# Predictions of a model fitted to DFT for materials that may not exist (not calculations)

Task: estimate the ML-DFT-HSE06 result for La3NS3 in P1, No. 1.
Answer: predicted band gap 2.50 eV